Machine-learning estimates, not calculations

Pnma PtGe(001) on I-4 ZnIn2Se4(100) was studied in estimated r2SCAN+rVV10 (remark: this method failed a lab check: work of separation), where its interfacial work of separation equals 0.82 J/m^2.
the ruthenium diboride-structured RuB2(110)–TiN(001) interface was studied in estimated r2SCAN+rVV10 (remark: this method has passed no lab check, and failed one on pairs that react), where its interfacial work of separation equals 2.04 J/m^2.
pyrochlore Bi2Ir2O7(110) on a monoclinic Ta2Te3(20-1) substrate was studied in estimated r2SCAN+rVV10, where its interfacial work of separation equals 0.81 J/m^2.
Within estimated r2SCAN+rVV10, tetragonal TiH2(112) on a hexagonal Mg(10-11) substrate is found to have an interfacial work of separation of 1.47 J/m^2.